{"compound": "1L tin selenide on a vanadium (110) electrode", "method": "ML-r²SCAN+rVV10", "unrelaxed work of separation [J/m²]": 4.4}
{"compound": "Ho2ScOsB8", "space_group": "Pmc21", "system": "(140) surface", "method": "ML-DFT (r2SCAN)", "surface energy [J/m²]": 2.4}